Task: estimate the ML-r²SCAN result for Zr4NiRu (space group I422, No. 97).
Answer: plasma frequency ω_p 2.89 eV

Q: What does ML-HSE give for Sb on Ge's site in ZnGeAs2 (space group I-42d) (remark: further charges may be stable)?
A: The E(+/0) - E_VBM is 1.06 eV.